Output of a DFT surrogate for known or invented materials (not simulated directly).

Q: What does ML-DFT-r2SCAN give for CrAu4 [I4/m]?
A: The bulk over shear modulus is 4.02.

Q: What does ML-r2SCAN+U give for BaGeNb₂O₈ [P-1]?
A: The bulk over shear modulus is 1.85.

Q: What does ML-r2SCAN+rVV10 give for N$_{11}$H$_{6}$O$_{4}$ [P$\bar{6}$2c, hexagonal]?
A: The bulk over shear modulus is 2.72.

Task: estimate the ML-r2SCAN+rVV10 result for Na$_{2}$MnS$_{6}$ [C2/m, monoclinic].
Answer: bulk over shear modulus 2.10

Q: What does ML-DFT-r2SCAN give for Pd$_{6}$GeBa [P4/mmm, tetragonal]?
A: The bulk over shear modulus is 3.61.

Task: estimate the ML-DFT-r2SCAN result for Mg$_{5}$RuCu$_{4}$ [P4/mmm, tetragonal].
Answer: bulk over shear modulus 1.94

Task: estimate the ML-DFT-r2SCAN result for MgPd$_{3}$Ag [C2/c, monoclinic].
Answer: bulk over shear modulus 2.97

Task: estimate the ML-DFT-r2SCAN result for Ca$_{4}$GaZn$_{5}$ [P4/mmm, tetragonal].
Answer: bulk over shear modulus 1.61

Task: estimate the ML-DFT-r2SCAN result for SrSc$_{2}$HfRh$_{4}$ [R$\bar{3}$m, rhombohedral].
Answer: bulk over shear modulus 2.65

Task: estimate the ML-DFT-r2SCAN result for Y$_{3}$Mg$_{3}$Pd$_{2}$Cu [P$\bar{6}$m2, hexagonal].
Answer: bulk over shear modulus 3.42

Task: estimate the ML-DFT-r2SCAN result for orthorhombic caesium perchlorate.
Answer: bulk over shear modulus 2.63

Q: What does ML-DFT-r2SCAN give for Y3Ga5ZrO14 [P321]?
A: The bulk over shear modulus is 4.02.

Task: estimate the ML-DFT-r2SCAN result for NpCu$_{4}$Mg$_{8}$ [I4/mmm, tetragonal].
Answer: bulk over shear modulus 1.88

Q: What does ML-DFT-r2SCAN give for Ta$_{2}$Fe$_{21}$Sb$_{21}$Ir$_{20}$ [Pnma, orthorhombic]?
A: The bulk over shear modulus is 2.49.

Q: What does ML-DFT-r2SCAN give for Au$_{2}$GaSb [R$\bar{3}$m, rhombohedral]?
A: The bulk over shear modulus is 4.49.

Task: estimate the ML-DFT-r2SCAN result for YCa2 [P6/mmm].
Answer: bulk over shear modulus 1.64